Estimates, from a fitted model

For each compound: ML-estimated elastic stiffness constant C12 [gigapascals]; ML-estimated Debye temperature θ_D [kelvin]; ML-estimated average atomic volume [Å³]
Nb1.13Mn1.87 36, 400, 13.93
Cs2NaScF6 21, 290, 17.62
Nd3S6Te2V 31, 240, 23.7
In0.7896Ga0.0504Te (Fm-3m) 18, 150, 32.1
CaAu 41, 180, 25.0
KNaH4F6 17, 310, 11.90
Ni0.26Fe0.74 120, 410, 12.05
TiCuBr4Cl2 9, 140, 28.1
Fe2.925Ca0.0786Sr0.0024Co0.069Al1.9Si3O12 110, 710, 9.60
NaSc5O8 110, 630, 11.76
Mo3Sb0.78Te6.22 40, 200, 25.5
Li3Bi2F9 35, 320, 12.34
CuGa 76, 340, 14.09
SrLi6MnSb4 22, 260, 22.1
MgO9P2Sr3 63, 510, 12.66
Rb4LaI7 7.2, 110, 48.8
Ba3SbI9 11, 120, 44.1
Fe2.7Al0.3O4 140, 550, 10.29
BaI1.4Cl0.6 16, 160, 37.9
Ba2CoNa2(SeO)2 41, 220, 21.8
TlAsO2 20, 180, 18.57
Cd2Si 42, 270, 21.9
Ca2TiGa8Te2O22 120, 500, 11.39
BaSr(GeO3)2 49, 380, 15.36
FeI3 (iron triiodide) 10, 120, 35.6
Tb2Ti2GeSb4Te14 20, 180, 29.5
Al2.78Pt1.22 (No. 221) 100, 370, 16.37
Cs2NaBiI6 9, 110, 45.4
Cs3PtBr7 7.6, 110, 36.4
Mn1.28Se2.72 33, 260, 22.0
Rb3ScBr6 9, 140, 37.1
Sr(BrO3)2 (strontium bromate) 23, 260, 16.37